Surrogate-model predictions

Task: estimate the ML-HSE06 result for a nearest-neighbor pair of a K_i interstitial and Ge in place of one Si atom in 3C-SiC [F-43m].
Answer: neutral binding energy 0.06 eV

Q: What does ML-estimated HSE06 give for B on the Ge sublattice as a nearest neighbour of a single Hf atom replacing Ge in rutile GeO2 [P42/mnm]?
A: The charge-conserving binding energy for B_Ge(0) + Hf_Ge(0) → B_Ge–Hf_Ge(0) is 0.42 eV.